N4Si3 in P31c, no. 159, substitutional Nd impurity at the Si site by ML-HSE06 (remark: further charges may be stable; 4f levels left out) => acceptor level (0/−) above E_v 0.98 eV
ZnY2O4 in Cmcm, Li on Zn's site by ML-r2SCAN with HSE06 band edges (remark: further charges may be stable) => acceptor level (0/−) above E_v 0.99 eV
Ag3S4V in P4/mbm, no. 127, S self-interstitial by ML-HSE06 (remark: further charges may be stable) => acceptor level (0/−) above E_v 1.21 eV
BrOY in Pmmn, no. 59, substitutional Se impurity at the Br site by ML-r2SCAN+rVV10 with HSE06 band edges (remark: further charges may be stable) => acceptor level (0/−) above E_v 2.46 eV
Cl6PtRb2 in Fm-3m, no. 225, substitutional S impurity at the Cl site by ML-r2SCAN+rVV10 with HSE06 band edges (remark: further charges may be stable) => acceptor level (0/−) above E_v 3.00 eV
O3RbTa in C2/m, no. 12, substitutional W impurity at the Ta site by ML-HSE06 (remark: further charges may be stable) => acceptor level (0/−) above E_v 4.83 eV
AgCd2GaS4 in I-42m, Mg on Ga's site by ML-r2SCAN with HSE06 band edges (remark: further charges may be stable) => acceptor level (0/−) above E_v 0.29 eV
CsTlTiO3 in Cmcm, In on Tl's site by ML-HSE06 (remark: further charges may be stable) => acceptor level (0/−) above E_v 3.18 eV